# ML estimates for materials that may not exist (not calculations)

Calculations on C2/m Pt3Si(10-1) on P63/mmc MoSe2(0001), fit 2 with ML-r2SCAN+rVV10 (remark: this method failed a lab check) yield an interface separation energy of 0.79 J m-2.

Calculations on P6̄m2 ZrTe(101̄0) on Cmcm TaB(001) with ML-r2SCAN+rVV10 (remark: this method failed a lab check) yield an interface separation energy of 1.57 J m-2.

Calculations on Pmmn RuB₂(110) on R3̄ Y₆WO₁₂(011̄2), fit 2 with ML-r2SCAN+rVV10 (remark: this method failed a lab check) yield an interface separation energy of 1.60 J m-2.

Calculations on Fm3̄m NaF(100) on Pa3̄ PtAs₂(100) with ML-r2SCAN+rVV10 (remark: this method failed a lab check) yield an interface separation energy of 0.25 J m-2.